A machine-learned model estimated all of the following values to approximate the stated functional; they are not calculations or measurements. Some random noise has been added.

The binding energy of the complex for neutral defects (isolated defects minus complex) obtained with ML-HSE06 for a vanadium-for-In substitution next to interstitial W in cubic indium(III) oxide is about 1.6 eV.
The entry for a pair made of an aluminum interstitial and sulfur at the oxygen position in tetragonal germanium dioxide records the ML-HSE06 E$_{b}$ for neutral defects (positive if bound) as 0.1 eV.
The predicted binding energy Eb (neutral defects, energy released on pairing) for C on Ge's site next to P on O's site in alpha-quartz GeO2 (P3121), using ML-HSE06, is 1.8 eV.
For the binding energy for neutral defects (energy released on pairing) for the Sb-C pair (SbAs–CGa) in cubic gallium monoarsenide, the ML-HSE06 value is about 1.02 eV.
For the C_P–Ru_i center in indium phosphide (InP), we find the ML-HSE06 binding energy (positive if they attract) (between neutral defects) to be 1.7 eV.
Our ML-HSE06 estimate of the E$_b$ for neutral defects (positive if bound) for the $\mathrm{Nb_{Sn}}$-$\mathrm{Fe_{i}}$ associate in rutile tin(IV) oxide is about 0.6 eV.
For a Ta_{Al}-Te_{As} pair in AlAs, we find the ML-HSE06 pairing energy (positive if bound) for neutral defects to be 0.3 eV.
ML-HSE06 pairing energy (neutral defects, > 0 is attractive) for the complex formed by a Te dopant on an O site and S at an interstitial site in zinc oxide (ZnO): -0.3 eV.
For Bi on P's site next to Bi on P's site in zinc-blende InP (F-43m), we find the ML-HSE06 complex binding energy for neutral pair from neutral constituents (isolated defects minus complex) to be 0.31 eV.
Density functional theory with ML-HSE06 puts the association energy (positive if bound) for neutral defects for a Ni–C defect pair (Ni_{i}–C_{Zn}) in zinc-blende ZnSe (#216) at 2.52 eV.
This section concerns Hf at a site normally held by W in the first coordination shell of Ba on the W sublattice in 1L tungsten disulfide, whose neutral-pair binding energy in ML-HSE06 is 0.9 eV.
Applied to the Pt(i)-V(S) associate in cubic zinc sulfide, ML-HSE06 gives the binding energy of the complex (neutral defects, positive if bound) as 4.2 eV.
